Rough figures, taken from calculations and perturbed at random

Calculations on the nearest-neighbour configuration of the H interstitial and La substituting for Hf in hafnon, HfSiO4 with approximate HSE06 yield a binding energy of the -2 complex of 0.03 eV. With approximate r2SCAN, we obtain for Br in interstitial configuration in charge state -1 in CdTe (zinc-blende) a long-range migration barrier (in all three dimensions) of 0.76 eV. Calculations on the nearest-neighbour pair of F occupying one O site and Na substituting for Zn in wurtzite ZnO with approximate HSE06 (remark: a level of Na_Zn may be missing) yield a binding energy at E_F = the valence band's top of 0.87 eV. Calculations on Co(i) in the +2 charge state in SnO2 (rutile, unpaired electrons: 3) with approximate r2SCAN yield an activation energy for migration (along [0 0 1]) of 0.73 eV. Calculations on a complex of oxygen substituting for sulfur and a V_S vacancy in bulk 2H-WS2 with approximate HSE06 yield a binding energy of the neutral pair of 0.51 eV. With approximate HSE06, we obtain for C on the O sublattice and a single Cl atom replacing O on neighbouring sites in β-Ga2O3 a fixed-charge binding energy (q = +1) of 0.09 eV. Calculations on a nearest-neighbor pair of a Li atom at an interstitial site and an As atom occupying a N site in wurtzite GaN (space group P63mc) with approximate HSE06 yield a binding energy of the pair in charge state +1 of -0.19 eV. Calculations on the 1NN complex of the F interstitial with Mg at a site normally held by In in bixbyite In2O3 with approximate HSE06 (remark: Mg_In–F_i(0) can rearrange into a lower defect; Mg_In–F_i can rearrange into a lower defect) yield a transition level above valence band (0/-1) of 1.11 eV.